# Estimates from a network trained on simulations for possibly hypothetical materials (not calculations)

With ML-RPBE, we obtain for BaAg3Zn2 (010) [Cmcm, no. 63] a H adsorption energy (RPBE) of 0.0 eV.
With an ML model of the study of adsorption in HSE06+D4 (starting from r²SCAN's structures), we obtain for V5Ge3Be (10-10) [P6_3/mcm, no. 193] an OH adsorption energy (HSE06+D4) of -1.5 eV.
Calculations on ZrNb10VAsTe15 (001) [Pm, no. 6] with ML-RPBE yield an O adsorption energy (RPBE) of -1.4 eV.
Calculations on NiPtSi2 (11-1) [P2_1/m, no. 11] with ML-DFT (r2SCAN) yield a meta-GGA (r2SCAN) adsorption energy for *N of -0.2 eV.
Calculations on the (201) surface of Pr2Rh2Hg [Cmmm] with ML-RPBE yield a H adsorption energy (RPBE) of -0.5 eV.
Calculations on Ir6Pt2Os8Br3 (001) [P-1, no. 2] with an ML model of the study of adsorption in HSE06 (starting from r²SCAN's structures) yield an E_ads(S) from HSE06 of 0.6 eV.
Calculations on Mn5SiZr2 (001) [I4/mcm, no. 140] with ML-DFT (r2SCAN) yield a meta-GGA (r2SCAN) adsorption energy for *S of -3.5 eV.
With ML-RPBE, we obtain for the (011) surface of CsZr9Mn3C5 [Pnma] a N adsorption energy (RPBE) of -2.1 eV.
With ML-RPBE, we obtain for NbCr2 (111) [Fd-3m, no. 227] an adsorption energy of OH calculated with the RPBE functional of -2.0 eV.
With ML-RPBE, we obtain for Ag2CdSiTe4 (101) [I-42m, no. 121] a N adsorption energy (RPBE) of 1.4 eV.
With an ML model of the study of adsorption in HSE06 (starting from r²SCAN's structures), we obtain for V3CrW2 (111) [Pm-3n, no. 223] an E_ads(S) from HSE06 of -3.5 eV.
With ML-DFT (r2SCAN), we obtain for Rh2ScGa (112) [I4/mmm, no. 139] an adsorption energy of H2O calculated with the r²SCAN functional of -0.8 eV.
With an ML model of the study of adsorption in HSE06+D4 (starting from r²SCAN's structures), we obtain for Pr5Mg41 (310) [I4/m, no. 87] an adsorption energy ΔE_H calculated with HSE06+D4 of -0.8 eV.
Calculations on GeMn4Ga4Cu4 (100) [I4/mmm, no. 139] with ML-RPBE yield a H adsorption energy (RPBE) of -0.3 eV.
Calculations on the (110) surface of EuY5 [Cmcm] with ML-RPBE yield a N adsorption energy (RPBE) of -2.7 eV.
Calculations on BaCu2Sb4 (113) [Fddd, no. 70] with an ML model of the study of adsorption in HSE06+D4 (starting from r²SCAN's structures) yield an OH adsorption energy (HSE06+D4) of -0.5 eV.
With an ML model of the study of adsorption in HSE06 (starting from r²SCAN's structures), we obtain for SrTi(FeO3)2 (10-14) [R-3, no. 148] a CO adsorption energy (HSE06) of -0.3 eV.
Calculations on Fe6CuAlC (110) [F-43m, no. 216] with ML-RPBE yield an adsorption energy of OH calculated with the RPBE functional of -0.8 eV.
Calculations on Ca2CuAu3 (20-1) [Cm, no. 8] with ML-RPBE yield a N adsorption energy (RPBE) of 1.1 eV.
With ML-RPBE, we obtain for the (113) surface of Zn4FeNi8Rh3C4 [P4/mmm] a H adsorption energy (RPBE) of -0.5 eV.
Calculations on Zn2In2Te5 (40-3) [C2, no. 5] with an ML model of the study of adsorption in HSE06 (starting from r²SCAN's structures) yield an E_ads(O) from HSE06 of 1.9 eV.
With ML-DFT (r2SCAN), we obtain for Lu3Mo4Ge2 (10-11) [P-62m, no. 189] a meta-GGA (r2SCAN) adsorption energy for *N of -2.5 eV.
With ML-RPBE, we obtain for La3Co3Ga (021) [Cmcm, no. 63] an adsorption energy of OH calculated with the RPBE functional of -1.7 eV.
Calculations on Dy2Ir2Sn (100) [C2/c, no. 15] with an ML model of the study of adsorption in HSE06+D4 (starting from r²SCAN's structures) yield a CO adsorption energy (HSE06+D4) of -2.3 eV.
Calculations on RhNiF3 (110) [Pm-3m, no. 221] with ML-DFT (r2SCAN) yield a meta-GGA (r2SCAN) adsorption energy for *H of -0.6 eV.
Calculations on the (100) surface of K2PdAs [Cmcm] with ML-DFT (r2SCAN) yield an adsorption energy of H2O calculated with the r²SCAN functional of -0.6 eV.
Calculations on Hf2TiN2 (01-15) [R-3m, no. 166] with ML-RPBE yield a H adsorption energy (RPBE) of -1.3 eV.
With an ML model of the study of adsorption in HSE06+D4 (starting from r²SCAN's structures), we obtain for LuOs3B2 (001) [Pmm2, no. 25] a CO adsorption energy (HSE06+D4) of -3.0 eV.
With ML-RPBE, we obtain for the (001) surface of MgScO(BO3) [Pnma] a H adsorption energy (RPBE) of 1.5 eV.
Calculations on SC (10-10) [P-6m2, no. 187] with an ML model of the study of adsorption in HSE06+D4 (starting from r²SCAN's structures) yield an adsorption energy ΔE_Cl calculated with HSE06+D4 of 0.5 eV.
Calculations on the (110) surface of HfWC2 [I41/amd] with an ML model of the study of adsorption in HSE06+D4 (starting from r²SCAN+rVV10's structures) yield an adsorption energy ΔE_O calculated with HSE06+D4 of -0.4 eV.
Calculations on ScPt3 (111) [Pm-3m, no. 221] with ML-DFT (r2SCAN) yield an adsorption energy of NH3 calculated with the r²SCAN functional of -1.2 eV.